Crystal; Space group; System; Method; Remark; Result
triclinic RbAg₃SnS₄; No. 2; -; ML-r2SCAN+rVV10; -; heat of formation -0.52 eV atom⁻¹
orthorhombic CsPdH₂; No. 63; -; ML-r2SCAN; -; incompressibility 19.6 GPa
Ti5V2N8; P-4n2; -; ML-r2SCAN; -; G-modulus 190 GPa
Cu(001) deposited on CeO₂(111); -; -; ML-r2SCAN+rVV10; this method failed a lab check; work of separation (WoS) 1.39 J/m²
monoclinic Cr₅GeTe₁₁; No. 12; -; ML-r2SCAN; -; G-modulus 14.8 GPa
rhombohedral Hf₂GeSe; No. 166; -; ML-r2SCAN, from the Fermi surface; -; ⟨ħω_p⟩ 4.44 eV
monoclinic Ag₂MgNb₄O₈(001) slab; No. 10; -; ML-r2SCAN; -; ionisation energy 3.58 eV
monoclinic Na₂ZnGeS₄(10-1) slab; No. 7; from the bulk band edges; ML-HSE06; -; ionisation energy 6.47 eV
P-42₁c Pd₄S(110) contact to I-42m Cu₂CdSnS₄(001); -; -; ML-r2SCAN+rVV10 with HSE06 band edges; this method failed a lab check; electron injection barrier 0.28 eV
monoclinic P₂Mn₃O₈(100) slab; No. 12; from the bulk band edges; ML-HSE06; -; ionisation energy 6.12 eV
monoclinic Ti₄InSb; No. 6; -; ML-r2SCAN; -; intraband plasma frequency 1.73 eV
TaMn7Ni8As8; F-43m; -; ML-r2SCAN; -; intraband plasma frequency 2.71 eV
tetragonal LiNiAlO₄(111) slab; No. 91; -; ML-r2SCAN+U+rVV10; -; ionisation energy 6.14 eV
amorphous As48Te24Ge22S6; -; -; ML-r2SCAN+rVV10; a learned potential made the glass; formation energy 0.07 eV atom⁻¹
monoclinic Sr₂Bi₂O₅; No. 14; strontium vacancy diffusion, ion charge: 2, path: the easiest; ML-r2SCAN on a learned potential's paths; -; Em 1.19 eV
ω-Hf; -; dilute Se dopant; ML-r2SCAN; -; heat of solution with respect to the pure elemental solute -0.39 eV
hexagonal Cu; No. 194; dilute Pd dopant; ML-r2SCAN; -; heat of solution with respect to the pure elemental solute -0.35 eV
Sc2O2S; P63/m; Eu on Sc's site; ML-HSE06; further charges may be stable; (1−/0) defect level above the top of the valence band 2.07 eV
tetragonal ZrAg₂Au; No. 119; neutral missing silver atom (v_Ag), under silver-rich conditions; ML-r2SCAN; -; E_f 1.05 eV
non-crystalline Se-As-Sb-Si (31 at.% As, 17 at.% Sb and 12 at.% Si, balance Se); -; -; an ML model of a learned potential; -; mass density (ρ) 4.34 g/cc
C2/c BiVO₄(010)/Fd-3m ZnGa₂O₄(110); -; -; ML-r2SCAN+rVV10; this method failed a lab check; work of interfacial separation 1.48 J/m²
rhombohedral MgTiO₃; No. 161; cobalt interstitial (Coᵢ); ML-DD-RSH-CAM; further charges may be stable; (1−/0) defect level above the top of the valence band 5.53 eV
Ag2Ga2Te3S; C2; S vacancy; ML-HSE06; further charges may be stable; (1−/0) defect level above the top of the valence band 1.03 eV
tetragonal CaMg₃SiN₄; No. 88; carbon incorporated on the nitrogen sublattice (C_N); ML-r2SCAN with HSE06 band edges; further charges may be stable; (0/1+) defect level above the top of the valence band 0.95 eV